| compound | method | density [g/cm3] |
|---|---|---|
| amorphous Si81Sc19 oxynitride with 19% N | an ML model of a learned potential | 2.63 |
| glassy S56As31Te13 | an ML model of a learned potential | 3.40 |
| amorphous Al38Si30Ti19Y13 oxide | an ML model of a learned potential | 3.18 |
| glassy Se47Si23As21S9 | an ML model of a learned potential | 3.24 |
| amorphous Si51Y25Al24 oxynitride with 23% N | an ML model of a learned potential | 3.40 |
| glassy Se73Sb19Si8 | an ML model of a learned potential | 4.50 |
| glassy Se34Sb25Ge22As19 | an ML model of a learned potential | 5.04 |
| glassy Si0.65Y0.3Sc0.05O1.4N0.29 | an ML model of a learned potential | 3.41 |
| glassy Si0.58Ti0.42O1.8N0.14 | an ML model of a learned potential | 2.88 |
| glassy Se86Pb14 | an ML model of a learned potential | 4.62 |
| amorphous Si34Y31Mg23Sc12 oxide | an ML model of a learned potential | 3.72 |
| glassy Al2O3-SiO2 (molar ratio 72.4:27.6) | an ML model of a learned potential | 2.82 |